Output of a DFT surrogate for real and hypothetical materials (not simulated directly)

With ML-r2SCAN, we obtain for monoclinic C₁₀Dy₄Lu₆Ti₃V₂ (C2/c, #15) a resistivity at 300 K of 95 μΩ cm. With ML-PBEsol, we obtain for V7MoIr7Au (Pmmm) a resistivity at 300 K of 24 μΩ cm. With ML-PBEsol with spin–orbit coupling, we obtain for tetragonal Ge₂LaZn₂ (P4/nmm, #129) a resistivity at 300 K of 24 μΩ cm. Calculations on tetragonal Cr₂ErGe₂ (I4/mmm, #139) with ML-r2SCAN yield a resistivity at 300 K of 43 μΩ cm. With ML-r2SCAN, we obtain for TiZrC2 (P4/mmm) a resistivity at 300 K of 16 μΩ cm. With ML-r2SCAN, we obtain for orthorhombic AlBTa (Cmcm, #63) a resistivity at 300 K of 17 μΩ cm. Calculations on tetragonal Ag₄Al₈Tb (I4/mmm, #139) with ML-r2SCAN yield a resistivity at 300 K of 16 μΩ cm. Calculations on La3Si (Pm-3m) with ML-r2SCAN yield a resistivity at 300 K of 124 μΩ cm. Calculations on trigonal ordered ZrGe₀.₂₅Sn₀.₇₅ (P3̄m1, #164) with ML-r2SCAN yield a resistivity at 300 K of 42 μΩ cm. With ML-r2SCAN, we obtain for tetragonal In₄Ru₃Zn (P4/mmm, #123) a resistivity at 300 K of 17 μΩ cm. With ML-PBEsol with spin–orbit coupling, we obtain for BiFeSe (P213) a resistivity at 300 K of 110 μΩ cm. Calculations on orthorhombic Al₂Ge₂Mg (Pmmm, #47) with ML-r2SCAN yield a resistivity at 300 K of 54 μΩ cm. With ML-r2SCAN, we obtain for cubic Bi₃Zr₄ (I4̄3d, #220) a resistivity at 300 K of 112 μΩ cm. With ML-PBEsol, we obtain for trigonal Ni₂PdTe₆ (P3̄1m, #162) a resistivity at 300 K of 24 μΩ cm. Calculations on rhombohedral C₄ScZn₆ (R3̄m, #166) with ML-r2SCAN yield a resistivity at 300 K of 18 μΩ cm. Calculations on orthorhombic ordered Hf₀.₅Zr₁.₅C (Cmmm, #65) with ML-PBEsol yield a resistivity at 300 K of 32 μΩ cm. Calculations on tetragonal ordered Hf₀.₅Zr₁.₅Pt (P4mm, #99) with ML-PBEsol with spin–orbit coupling yield a resistivity at 300 K of 23 μΩ cm. With ML-r2SCAN, we obtain for orthorhombic Na₂Ni₃Rh₈Sn (Pmm2, #25) a resistivity at 300 K of 32 μΩ cm. With ML-r2SCAN, we obtain for tetragonal LaRhSi₅ (P4/mmm, #123) a resistivity at 300 K of 29 μΩ cm. Calculations on tetragonal O₄ScW₂ (I4₁/a, #88) with ML-r2SCAN yield a resistivity at 300 K of 58 μΩ cm. Calculations on TmTc2 (P63/mmc) with ML-r2SCAN yield a resistivity at 300 K of 66 μΩ cm. Calculations on orthorhombic Al₃FeSn₂ (Pbcn, #60) with ML-PBEsol yield a resistivity at 300 K of 61 μΩ cm. Calculations on tetragonal Au₃Ba₂In₁₄Mg₂ (I4mm, #107) with ML-r2SCAN yield a resistivity at 300 K of 27 μΩ cm. Calculations on rhombohedral Be₂Ge₂Ni₃ (R3m, #160) with ML-r2SCAN yield a resistivity at 300 K of 12 μΩ cm.